These calculated values have been blurred a little, so none is exact

θ-Al2O3, nearest-neighbor pair of N in place of one O atom and Mg at an Al site / approximate HSE06 / binding energy for all-neutral constituents: 1.25 eV
diamond, Be_C-P_C pair / approximate HSE06 / association energy for Be_C(0) + P_C(+1) → Be_C–P_C(+1): 1.25 eV
3C-SiC, one P atom in place of a host Si atom adjacent to one C atom in place of a host Si atom / approximate HSE06 / neutral-state association energy: 0.03 eV
InGaZnO4 (P2/m), nearest-neighbor pair of substitutional W on the In sublattice and Ga at a Zn site, an ordered alloy / approximate HSE06 / binding energy (positive if they attract) (Ga_Zn(+1) + W_In(+1) → Ga_Zn–W_In(+2)): -0.77 eV
ZnTe (F-43m), single Te vacancy next to H at an interstitial site / approximate HSE06 (remark: v_Te–H_i can rearrange into a lower defect; v_Te can rearrange into a lower defect) / binding energy (positive if they attract) (Fermi level at mid-gap): 1.79 eV
monoclinic HfO2, substitutional C on the O sublattice paired with Mg replacing a Hf atom / approximate HSE06 / binding energy (positive if they attract) (C_O(+4) + Mg_Hf(-2) → C_O–Mg_Hf(+2)): 3.6 eV
cubic Y2O3 (Ia-3), complex of aluminum on the yttrium site and substitutional silicon on the yttrium sublattice / approximate HSE06 (remark: the host may rearrange around Al_Y–Si_Y(+3)) / pair binding energy (Al_Y(+1) + Si_Y(+2) → Al_Y–Si_Y(+3)): 0.66 eV
Si-I, Ga on Si's site next to In on Si's site / approximate HSE06 / binding energy with pair and constituents neutral: 0.93 eV
β-Si3N4, single Ti atom replacing Si immediately neighbouring Mg occupying one Si site / approximate HSE06 / energy gain upon Mg_Si(0) + Ti_Si(0) → Mg_Si–Ti_Si(0): 0.71 eV
monoclinic ZrO2, Sc_Zr-Ta_Zr pair / approximate HSE06 / E_B (neutral): 4.44 eV
α-quartz SiO2 (P3221), P on Si's site next to interstitial O / approximate HSE06 / binding energy of the complex formed via P_Si(+1) + O_i(-2) → P_Si–O_i(-1): 2.85 eV
HfZrO4 (Pc), La_Zr-W_Hf pair, an ordered alloy / approximate HSE06 (remark: La_Zr–W_Hf(-7) may not be converged; some electrons of La_Zr–W_Hf(-7) may be the host's own; the host may rearrange around La_Zr–W_Hf(-7); some electrons of W_Hf(-6) may be the host's own; W_Hf(-6) may not be converged; the host may rearrange around W_Hf(-6)) / binding energy with the Fermi level at the conduction band's bottom: -0.58 eV
molybdenite (MoS2) (P63/mmc), N on S's site next to Re on Mo's site / approximate HSE06 (remark: the donor level of Re_Mo is probably too deep) / neutral binding energy: 1.59 eV
zinc-blende BAs, Be in place of one B atom next to C substituting for As / approximate HSE06 / binding energy of the -2 complex: -0.27 eV
rock-salt MgO, nearest-neighbor pair of an extra, interstitial H atom and Na on the Mg site / approximate HSE06 / binding energy evaluated at the conduction band's bottom: -0.45 eV
zinc-blende CdTe (F-43m), nearest-neighbour configuration of In substituting for Cd and P on the Te sublattice / approximate HSE06 / binding energy (positive if they attract) (In_Cd(+1) + P_Te(-1) → In_Cd–P_Te(0)): 0.53 eV
Cu2O (Pn-3m), Cu vacancy paired with an empty O lattice site at nearest-neighbour distance / approximate HSE06 (remark: the host may rearrange around v_Cu(0)) / binding energy (positive if they attract) (v_Cu(0) + v_O(0) → v_Cu–v_O(0)): -0.14 eV
zinc-blende InP, N on P's site next to P on In's site / approximate HSE06 / Fermi-level-dependent binding energy at the conduction band's bottom: 0.81 eV
wurtzite GaN, complex of a S_N substitution and Zn replacing a Ga atom / approximate HSE06 / binding energy evaluated at the conduction band's bottom: 1.14 eV
wurtzite AlN, Ca_Al-V_Al complex / approximate HSE06 (remark: the host may rearrange around Ca_Al–v_Al(0); Ca_Al–v_Al can rearrange into a lower defect; v_Al can rearrange into a lower defect) / binding energy of the complex formed via Ca_Al(0) + v_Al(0) → Ca_Al–v_Al(0): 1.42 eV
germanium, As substituting for Ge adjacent to one S atom in place of a host Ge atom / approximate HSE06 / binding energy (positive if they attract) (As_Ge(+1) + S_Ge(0) → As_Ge–S_Ge(+1)): 0.85 eV
β-Ga2O3 (C2/m), complex of C substituting for O and a Ga_i interstitial / approximate HSE06 (remark: C_O–Ga_i(+7) may not be converged; C_O(+5) may not be converged) / binding energy (positive if they attract) (Fermi level at the host's own trapped hole's level): -2.43 eV
anatase TiO2 (I41/amd), interstitial H and substitutional Mg on the Ti site on neighbouring sites / approximate HSE06 / charge-conserving binding energy for Mg_Ti(-2) + H_i(+1) → Mg_Ti–H_i(-1): 0.63 eV
sinoite (Si2N2O), extra, interstitial H atom paired with a H atom at an interstitial site / approximate HSE06 / association energy for H_i(-1) + H_i(+1) → H_i–H_i(0): 3.65 eV
hexagonal La2O3, one Sr atom in place of a host La atom with a vacant La site as its nearest neighbour / approximate HSE06 / binding energy when E_F lies at the conduction band's bottom: -0.18 eV
CuAu-I ordered InGaAs2, Be in place of one Ga atom paired with a V_As vacancy, an ordered alloy / approximate HSE06 / binding energy with pair and constituents neutral: 1.43 eV